# Values estimated by a neural network for possibly hypothetical materials (not first-principles results)

At the ML-r2SCAN+rVV10 shifted to the HSE06 gap level, RbUTaSe₆ (P312) shows a n_o(589 nm) of 3.56.
According to ML-HSE06 + SOC, In0.25Ga0.75As0.375Sb0.625/Al0.4375Ga0.5625Sb on In0.6875Al0.3125Sb(110) has an estimated E_g(In₀.₂₅Ga₀.₇₅As₀.₃₇₅Sb₀.₆₂₅) of 0.075 eV.
According to ML-r2SCAN+rVV10 shifted to the HSE06 gap, C₁₀H₁₂Cl₄FeN₂ (C2/c) has a birefringence at a wavelength of 589 nm of 0.250.
At the ML-r2SCAN+rVV10 shifted to the HSE06 gap level, LuYO₂(O₂) (C2) shows a birefringence at a wavelength of 589 nm of 0.137.